# Values estimated by a neural network for known or invented materials (not first-principles results)

When the CdSTe (Te fraction 0.125)–ZnSeTe (Te fraction 0.5) heterointerface, pseudomorphic on InP(001) is calculated with ML-HSE06 + spin-orbit coupling (remark: this method failed a lab check), the electron barrier from CdS0.875Te0.125 into ZnSe0.5Te0.5 is 1.0 eV.
When P-1 Fe3Al2Si3(001) on R-3m Al4C3(0001) is calculated with ML-r²SCAN+rVV10 with HSE06 band edges, the hole barrier from Fe3Al2Si3 into Al4C3 is 1.2 eV.
When NaMg5CdInO8 (Fm-3m) is calculated with ML-r²SCANh, the ΔHf is -2.4 eV/atom.
When Pm-3m ZrRh3(100) on Fm-3m Cu(111) is calculated with ML-r²SCAN+rVV10 (remark: this method failed a lab check), the interface separation energy is 3.9 J/m².
When a (01-12)-oriented MgPdF6 surface (R-3m, #166) (from the bulk band edges) is calculated with ML-r²SCAN+U, the VBM depth below vacuum is 10.1 eV.
When the In0.1875Al0.8125As0.125P0.875–Al0.9375In0.0625As0.9375Sb0.0625 heterointerface, pseudomorphic on GaP(001) is calculated with ML-HSE06 + spin-orbit coupling (remark: this method failed a lab check), the hole barrier from In0.1875Al0.8125As0.125P0.875 into Al0.9375In0.0625As0.9375Sb0.0625 is -0.6 eV.
We ran ML-DFT (r2SCAN) on the 6H-SiC(000-1)/Fe3Si interface and found that its interfacial energy σ is 2.9 J/m².
When Hf4V8CdPt3 (I4/mmm, #139) is calculated with ML-DFT (r2SCAN), the plasma energy ħω_p is 2.3 eV.
We ran ML-r²SCAN+rVV10 on amorphous Si49Al37B7Ba7 oxynitride with 48% N (remark: a learned potential made the glass) and found that its formation energy is -2.1 eV/atom.
We ran ML-DFT (r2SCAN) on Sr8In2Bi (C2/m, #12) and found that its plasma energy ħω_p is 1.5 eV.
When a-SbTeSe (atomic ratio Sb:Te:Se = 31:40:29) is calculated with ML-r²SCAN+D3 (remark: a learned potential made the glass), the formation energy is -0.1 eV/atom.
When 1L ZrS2 supported on Ti3C2Cl2 is calculated with ML-r²SCAN+rVV10 with HSE06 band edges (remark: this method failed a lab check), the electron injection barrier is 0.3 eV.